Machine-learning estimates, not calculations

Compound, Space group, System, Theory, Result
4H-SiC, -, P on C's site next to interstitial Mn, ML-estimated HSE06, stabilization energy of the pair in P_C(+1) + Mn_i(-1) → P_C–Mn_i(0) 0.64 eV
wurtzite AlN, -, 1NN complex of substitutional Fe on the Al site with the N monovacancy, estimated HSE06, fixed-charge binding energy for Fe_Al(0) + v_N(+1) → Fe_Al–v_N(+1) 0.53 eV
sapphire (Al2O3), -, Hf on the Al sublattice in the first coordination shell of a single Cr interstitial, ML-estimated HSE06, E_B (neutral) 1.49 eV
zinc-blende GaAs, -, Ti on the Ga site beside N substituting for As, ML-HSE06, binding energy (positive if they attract) (N_As(0) + Ti_Ga(+1) → N_As–Ti_Ga(+1)) 0.04 eV
monoclinic ZrO2, P21/c, interstitial K beside Al in place of one Zr atom, surrogate HSE06, E_B (neutral) 5.21 eV
cubic CaF2, -, In_Ca-Si_Ca complex, ML-predicted HSE06, complex binding energy for total charge +3 -0.24 eV
2H-WSe2, -, In substituting for W next to Zr substituting for W, ML-predicted HSE06, fixed-charge binding energy for In_W(-1) + Zr_W(-1) → In_W–Zr_W(-2) -0.19 eV
"In0.5Ga0.5As, with In and Ga in alternate (001) planes (the real alloy is mostly random)", -, one Ge atom in place of a host In atom and a vacancy on the In sublattice on neighbouring sites, ML-estimated HSE06, E_B (neutral) 0.93 eV
zinc-blende ZnS, -, titanium in place of one zinc atom paired with a hydrogen interstitial, ML-predicted HSE06, reaction energy gain for Ti_Zn(+2) + H_i(+1) → Ti_Zn–H_i(+3) -0.86 eV
tetragonal SrTiO3, I4/mcm, nearest-neighbour pair of Be at a site normally held by Sr and Be at a site normally held by Sr, ML-predicted HSE06, complex binding energy for total charge +2 0.19 eV
monoclinic HfO2, P21/c, complex of Si on the Hf site and a Mn atom at an interstitial site, surrogate HSE06, binding energy (positive if they attract) (Fermi level at mid-gap) 1.54 eV
bixbyite In2O3, -, S occupying one O site next to Zn at a site normally held by In, estimated HSE06, binding energy (Fermi level at the host's own trapped hole's level) 2.73 eV